Properties predicted by machine learning for materials that may not exist (not first-principles results).

formula  symmetry  functional  hole mass [m_e]
GaInS$_{4}$Zn  I-4, No. 82  ML-DFT-r2SCAN  1.09